SrAs [P-62m] was studied in ML-DFT-HSE06, where its reflectance below the gap equals 0.210. BaCuAsO4F [Pbcm] was studied in ML-DFT-HSE06, where its reflectance below the gap equals 0.076. Ba2GeB2P4O17 [C2/m] was studied in ML-DFT-r2SCAN, where its reflectance below the gap equals 0.0591. Zn2Co3AlS8 [P21/m] was studied in ML-DFT-HSE06, where its reflectance below the gap equals 0.241. Within ML-DFT-HSE06, PtBiP [P2_13] is found to have a reflectance below the gap of 0.477. Within ML-DFT-r2SCAN, HgCu2Se2 [Pnma] is found to have a reflectance below the gap of 0.337. Within ML-DFT-r2SCAN, Ca2In4Ge2Bi2S13 [Cm] is found to have a reflectance below the gap of 0.219. BaIn2SiPo6 [P1] was studied in ML-DFT-HSE06, where its reflectance below the gap equals 0.260. ReAlSi [Cmcm] was studied in ML-DFT-r2SCAN, where its reflectance below the gap equals 0.380. Ra4OS3 [Pmm2] was studied in ML-DFT-HSE06, where its reflectance below the gap equals 0.119. HfZr2Zn6O12 [Cmm2] was studied in ML-DFT-HSE06, where its reflectance below the gap equals 0.111. ThNiTe [F-43m] was studied in ML-DFT-r2SCAN, where its reflectance below the gap equals 0.404. Cd5OTe4 [I-4m2] was studied in ML-DFT-r2SCAN, where its reflectance below the gap equals 0.227. Within ML-DFT-r2SCAN, AgGa(SO4)2 [P2/c] is found to have a reflectance below the gap of 0.0656. BaInAgSe3 [Cmcm] was studied in ML-r2SCAN and r2SCAN+rVV10, where its reflectance below the gap equals 0.233. Within ML-r2SCAN+U, Cs2NiInO4 [Cmc21] is found to have a reflectance below the gap of 0.105.